Q: What does ML-r2SCAN give for IrCoCr₂N [Pmm2]?
A: The shear modulus is 123 GPa.